# ML estimates for materials that may not exist

| Formula | Theory | Remark | W_sep [J/m²] |
|---|---|---|---|
| RuAl(110) coating on Mo2N(101) | ML-r2SCAN+rVV10 | this method failed a lab check | 3.8 |
| Au(111) on TiSi2(010) (C54 structure) | ML-r2SCAN+rVV10 | this method failed a lab check | 2.6 |